crystal, theory, remark, work of separation [J m⁻²]
NiC2N2Te2 bilayer, ML-r2SCAN+rVV10, this method failed a lab check, 0.256
bilayer NbMn2Te2, ML-r2SCAN+rVV10, this method failed a lab check, 0.353
Ni2PSe2 bilayer, ML-r2SCAN+rVV10, this method failed a lab check, 0.366
NiC2N2Se2 bilayer, ML-r2SCAN+rVV10, this method failed a lab check, 0.231